Estimated by a model fitted to DFT

## 4H-SiC, nearest-neighbour pair of the Cl-on-C substitution and Sc on the Si sublattice
estimated HSE06 results
binding energy (positive if they attract) (Cl_C(+3) + Sc_Si(-1) → Cl_C–Sc_Si(+2)): 2.28 eV

## β-Si3N4, B on Si's site next to P on N's site
estimated HSE06 results
binding energy of the +1 complex: 2.78 eV

## monoclinic HfO2, extra, interstitial H atom beside Hf replacing an O atom
ML-predicted HSE06 results
energy gain upon Hf_O(+6) + H_i(+1) → Hf_O–H_i(+7): -1.03 eV

## alpha-SnO (P4/nmm), complex of one F atom in an interstitial position and P at a site normally held by O at nearest-neighbour separation
ML-predicted HSE06 results
binding energy of the pair in charge state -2: 0.05 eV

## 2H-MoS2, Ca at a site normally held by Mo as a nearest neighbour of the Al_Mo substitutional defect
ML-HSE06 results
stabilization energy of the pair in Al_Mo(-1) + Ca_Mo(0) + h⁺ → Al_Mo–Ca_Mo(0): 1.12 eV

## wurtzite GaN, Be on Ga's site next to interstitial H
surrogate HSE06 results
association energy for Be_Ga(-1) + H_i(+1) → Be_Ga–H_i(0): 1.64 eV

## hexagonal La2O3 (P-3m1), 1NN complex of W at a site normally held by La with one Hf atom in place of a host La atom
ML-predicted HSE06 results
fixed-charge binding energy (q = -4): 0.56 eV

## bixbyite In2O3, interstitial O atom directly beside the Na_i defect
ML-estimated HSE06 results
binding energy at E_F = mid-gap: 0.28 eV

## α-quartz SiO2 (P3221), one Na atom in place of a host Si atom and interstitial N side by side
ML-predicted HSE06 results
binding energy of the pair in charge state -4: -1.54 eV

## diamond cubic Si, interstitial Co next to interstitial Ni
ML-predicted HSE06 results
binding energy (positive if they attract) (Fermi level at the valence band's top): 0.11 eV

## monoclinic ZrO2 (P21/c), nearest-neighbor pair of nitrogen in place of one oxygen atom and barium in place of one zirconium atom
surrogate HSE06 results
binding energy, neutral complex from neutral partners: 2.57 eV

## InGaZnO4 (P2/m), single N atom replacing O as a nearest neighbour of the La_Zn substitutional defect, an ordered alloy
ML-HSE06 results
energy gain upon La_Zn(+1) + N_O(+4) → La_Zn–N_O(+5): -1.72 eV

## α-Al2O3 (R-3c), substitutional Li on the Al site as a nearest neighbour of Sn substituting for Al
ML-estimated HSE06 results
binding energy (positive if they attract) (Li_Al(-2) + Sn_Al(+1) → Li_Al–Sn_Al(-1)): 1.2 eV

## wurtzite ZnO, Li_i-Mn_i pair
estimated HSE06 results
binding energy of the +1 complex: 0.21 eV

## wurtzite AlN, C on N's site next to interstitial Na
surrogate HSE06 results
energy lowering upon pairing, C_N(+3) + Na_i(+1) → C_N–Na_i(+4): -0.59 eV

## rutile GeO₂, vanadium in an interstitial position paired with H in an interstitial position
ML-predicted HSE06 hybrid DFT results
pairing energy (Hᵢ¹⁺ + vanadiumᵢ¹⁺ ⇌ (Hᵢ-vanadiumᵢ)²⁺, energy released on pairing): 0.19 eV

## hafnon (HfSiO4), V_Si-Na_i pair
ML-predicted HSE06 results
energy released by the reaction v_Si(-4) + Na_i(+1) → v_Si–Na_i(-3): 4.11 eV

## diamond-cubic Ge (Fd-3m), Ge vacancy as a nearest neighbour of interstitial Mn
estimated HSE06 results
binding energy (positive if they attract) (Fermi level at the valence band's top): 2.01 eV

## rutile TiO2, Ga on Ti's site next to interstitial Ni
estimated HSE06 results
binding energy (positive if they attract) (Ga_Ti(-1) + Ni_i(+2) → Ga_Ti–Ni_i(+1)): 0.34 eV

## zinc-blende InP, nearest-neighbour configuration of Se on the P sublattice and a single Re atom replacing In
ML-predicted HSE06 results
binding energy (positive if they attract) (Fermi level at the valence band's top): -0.78 eV

## beta-Ga2O3 (C2/m), nearest-neighbour pair of C at a site normally held by O and one Na atom in an interstitial position
ML-HSE06 results
equilibrium binding energy at the host's own trapped hole's level: -1.8 eV

## zinc-blende ZnTe, complex of sulfur substituting for tellurium and tungsten substituting for zinc
estimated HSE06 results
binding energy (positive if they attract) (S_Te(0) + W_Zn(+1) → S_Te–W_Zn(+1)): 0.29 eV

## CuAu-I ordered InGaAs2 (P-4m2), silicon replacing an indium atom paired with substitutional zirconium on the indium sublattice, an ordered alloy
estimated HSE06 results
binding energy associated with Si_In(+1) + Zr_In(+1) → Si_In–Zr_In(+2): -0.28 eV